| Compound | Space group | Method | E − E_VBM of occupied surface states [eV] |
|---|---|---|---|
| zinc molybdate (110) surface | C2/m | ML-r2SCAN+U | 0.18 |
| calcium scandate (301) surface | Pnma | ML-r2SCAN+U | 0.23 |
| zinc silicate (010) surface | Pbca | ML-r2SCAN | 0.6 |
| sodium nickel fluoride (310) surface | Pm-3m | ML-r2SCAN+U | 0.40 |